Predictions of a model fitted to DFT for known or invented materials (not first-principles results).

At the ML-DFT (r2SCAN) level, Se4 Tl2 W1(210) surface (#62) shows a surface energy γ of 0.11 J/m^2.